Please note that all values here are machine-learned estimates of the indicated method's results, not actual calculations or measurements. Some random noise has been added.

Entry for the Nb(110)-on-TiN(110) (rock salt type) interface carrying F at a dose of 6.8e14 cm^-2 (remark: not checked against measurements): surrogate DFT-r2SCAN interfacial work of separation (both surfaces relaxed, impurity retained by the one that binds it more strongly) = about 1.6 J/m².
Evaluating the separation energy per unit area (after relaxation, impurity kept on the side that minimizes the energy) for a layer of TiAl(101) on a substrate of Ti-terminated Ti5Si3(0001) (Mn5Si3 type) with 6.3 atoms/nm² of H sandwiched between them (remark: not checked against measurements) with surrogate DFT-r2SCAN gives 2.03 J/m².
Q: What is the surrogate DFT-r2SCAN work of separation (relaxed, with the impurity staying on whichever surface gives the lower energy) for an interface holding 1.1e15 atoms/cm² of C between Nb(110) and Ta2C(01-11) (anti-CdI2 type) (remark: not checked against measurements)? A: 3.48 J/m².
For an overlayer of K(110) on MgO(110) (rock salt type) with Cl at 2.17 monolayer coverage at the buried interface (remark: this method failed a lab check: a work of adhesion's change between two substrates), the interfacial work of separation (both surfaces relaxed, impurity retained by the one that binds it more strongly) at the surrogate r2SCAN+rVV10 level of theory is 0.2 J/m².
The surrogate DFT-r2SCAN functional places the work of adhesion (energy per area to part the interface into relaxed surfaces, leaving the impurity where the energy is lower) for the Ag(111)/Ta2O5(100) (B-type pentoxide type) junction incorporating an amount of S equivalent to 0.87 ML (remark: not checked against measurements) at 0.13 J/m².
We report the surrogate DFT-r2SCAN work of adhesion (energy per area to part the interface into relaxed surfaces, leaving the impurity where the energy is lower) for Si-terminated La2SiO5(010) (X1 oxyorthosilicate type) covered first with 1/2 ML of N and then with K(110) (remark: not checked against measurements) as about 1.03 J/m².
Note that the surrogate r2SCAN+rVV10 relaxed work of adhesion for the Au(111)/TaSi2(11-21) (C40 type) stack with 10.4 atoms/nm² of Cr between the layers (remark: this method has passed no lab check, and failed one on pairs that react) is 3.2 J/m².
Based on surrogate r2SCAN+rVV10, the work of separation after relaxation for W-terminated WC(0001) (tungsten carbide type) coated with Ag(111), with 5.9 Si atoms per square nanometre at the boundary (remark: this method has passed no lab check, and failed one on pairs that react) is estimated at 1.8 J/m².
For the Ag(111)-on-YB6(111) (calcium hexaboride type) interface carrying 13.8 atoms/nm² of Mn (remark: not checked against measurements), the relaxed work of adhesion expected from surrogate DFT-r2SCAN is about 2.49 J/m².
For the Cu(111)-on-NiGe(111) (MnP type) interface carrying B at a dose of 6.1e14 cm^-2 (remark: not checked against measurements), we find the surrogate DFT-r2SCAN relaxed separation work to be 2.03 J/m².
Estimated relaxed film-substrate work of separation for TiN(001) on ThO2(111) (fluorite type) with an amount of S equivalent to 0.23 ML trapped beneath the film (remark: not checked against measurements) (surrogate DFT-r2SCAN): 0.08 J/m².
At the surrogate r2SCAN+rVV10 level, the interfacial work of separation (both surfaces relaxed, impurity retained by the one that binds it more strongly) for the Ir(111)-on-YF3(111) (β-YF3 type) interface carrying Cl at a coverage of 0.83 ML (remark: this method failed a lab check: a work of adhesion's change between two substrates) is 0.62 J/m².
Evaluating the relaxed separation energy per unit area for the Na(110)/Al2O3(0001) (corundum structure) interface after the addition of 13.3 Al atoms per square nanometre (remark: this method failed a lab check: a work of adhesion's change between two substrates) with surrogate r2SCAN+rVV10 gives about 0.9 J/m².
Method: surrogate DFT-r2SCAN; property: relaxed film-substrate work of separation; structure: an interface holding Cl at 5.9 atoms per nm² between In(101) and MoSi-terminated Mo3Si(001) (A15 type) (remark: not checked against measurements); value: 0.5 J/m².
In surrogate DFT-r2SCAN, the work of separation (relaxed separated slabs minus the joined interface, per unit area, with the impurity on its preferred side) associated with Al(111) on B-terminated AlB2(0001) (aluminium diboride type) with an amount of Zr equivalent to 0.62 ML trapped beneath the film (remark: not checked against measurements) is 2.9 J/m².
Using surrogate r2SCAN+rVV10, we find that the work of separation for the Al(001)/MoSi2(001) (molybdenum disilicide type) junction incorporating 4.3e14 H atoms per square centimetre (remark: this method has passed no lab check, and failed one on pairs that react) is about 2.29 J/m².
The surrogate DFT-r2SCAN result for the work of separation (relaxed separated slabs minus the joined interface, per unit area, with the impurity on its preferred side) of the Mo(110)/TaN-terminated Ta2N(11-21) (ε-Fe2N type) boundary decorated with 7.8e14 N atoms per square centimetre (remark: not checked against measurements) is 3.47 J/m².
